Surrogate-model predictions

crystal; space group; case; method; remark; result
4H-SiC; -; Mg on Si's site next to interstitial Fe; surrogate HSE06; shallow levels aren't counted; (0/-1) level measured from the valence band maximum 1.55 eV
monoclinic HfO2; P21/c; nearest-neighbour pair of the As_Hf substitutional defect and one C atom in place of a host O atom; ML-HSE06; shallow levels aren't counted; energy of the -1/-3 transition above the valence band top 4.41 eV